- triclinic C₇H₁₁O₁₅S₂Sc₃ (P1̄): ML-r²SCAN+rVV10 hole mass 15.8 m_0
- Li2HfTiRhIrGeSi (R3m): ML-r²SCAN (remark: without LO-TO splitting) highest optical phonon frequency at Γ 449 cm⁻¹
- amorphous Y47Si20Ba18Fe15 oxide: ML-r²SCAN+rVV10 (remark: a learned potential made the glass) formation energy -3.39 eV/atom
- Si(111)–Re interface, with Li segregated at the interface: ML-r²SCAN interfacial energy 0.68 J m⁻²
- Ag2Pd(SO4)2 (P-1): ML-r²SCAN estimated electronic band gap 1.69 eV
- amorphous Ge43As17Te40: ML-r²SCAN (remark: a learned potential made the glass) zero-frequency dielectric constant 26.6
- Cu(110)/SnSe₂ monolayer contact: ML-r²SCAN+rVV10 rigid work of separation 3.69 J m⁻²
- Sc6Mn2S13 (Cmmm): ML-r²SCAN high-frequency dielectric constant ε_∞ (r2SCAN) 10.4
- PbF₂(111)/SrTe(100) interface: ML-r²SCAN+rVV10 with HSE06 band edges barrier height for holes going from PbF₂ to SrTe -3.12 eV
- triclinic RbHg₂FeCl₄ (P1): ML-r²SCAN+rVV10 estimated electronic band gap 0.93 eV
- Al8NiPdRu6 (C222), (110) surface: ML-r²SCAN surface energy per unit area 2.37 J m⁻²
- orthorhombic Li₂BaI₄ (Cccm): ML-optB86b-vdW formation energy from the elements -1.51 eV/atom
- non-crystalline Ni₈₂In₁₈: ML-r²SCAN (remark: a learned potential made the glass) formation energy 0.08 eV/atom
- amorphous AlLaON (39 at.% Al, 1.6 at.% La, 56.4 at.% O and 3 at.% N): ML-r²SCAN+rVV10 (remark: a learned potential made the glass) volumetric mass density 3.35 g/cm3
- triclinic NaPbMnO₄ (P1̄): ML-r²SCAN electron effective mass 0.92 m_0
- orthorhombic V₃Mo₂Sc (Cmmm): ML-r²SCAN ω_p 3.79 eV